* Na2AgPSe4 in I-4, (100) surface: ML-DFT (r2SCAN) IP 5.56 eV
* monolayer GeS on Sb(01-12): ML-r²SCAN+rVV10 unrelaxed work of separation W_sep 0.40 J/m2
* Ca2AuGe2 in C2/m: ML-DFT (r2SCAN) ωp 3.07 eV
* cubic Ag5Ca2Ga5La3Sr5 in F-43m: ML-DFT (r2SCAN) G-modulus 18.7 GPa
* AlAs(001)/Lu interface: ML-DFT (r2SCAN) interfacial energy -1.84 J/m2
* Li2Fe3Sb4O10 in P1: ML-r²SCAN and HSE06 ε∞ 4.40
* rhombohedral KLaPo2 in R-3m: ML-r²SCAN+rVV10 E_f -1.51 eV atom⁻¹
* amorphous Se21Sn17Sb7Hf55: ML-r²SCAN+rVV10 (remark: a learned potential made the glass) E_form -0.58 eV atom⁻¹